Machine-learning estimates for possibly hypothetical materials (not first-principles results):

Compound  Space group  Method  Daylight through a 10 nm film [%]
AuPd2  P63/mmc  ML-DFT (r2SCAN)  26
Ta3InB8  #3  ML-DFT (r2SCAN)  23
PtPdTiSn  #216  ML-DFT (r2SCAN)  25
YbAg2  #139  ML-DFT (r2SCAN)  32
CeIn2Ni6Sn4Se2  #129  ML-DFT (r2SCAN)  30
BaMnAgP  #129  ML-DFT (r2SCAN)  48
BaCa2Mg7In3  Fm-3m  ML-DFT (r2SCAN)  19
Sc6Au5Se  #12  ML-DFT (r2SCAN)  46
TaMnNb3Se9  #187  ML-r2SCAN+rVV10  41
Sc30Cu2Ni3Ru5  I4/mmm  ML-DFT (r2SCAN)  26
AgTa6S6  C2/m  ML-r2SCAN+rVV10  27
Ba2FeCuPt6  #225  ML-DFT (r2SCAN)  21
Hf3Ni2Pt8Au4  #12  ML-DFT (r2SCAN)  19
Sc3Cu2Ag  #123  ML-DFT (r2SCAN)  54
Au4In2PdSb  #139  ML-DFT (r2SCAN)  20
Y3ScSb2  P4/mmm  ML-r2SCAN+rVV10  42